The (110) surface plane of intermetallic Ta2Co2Au in P4/mbm was studied in ML-r2SCAN, where its E_vac − EF equals 4.62 eV.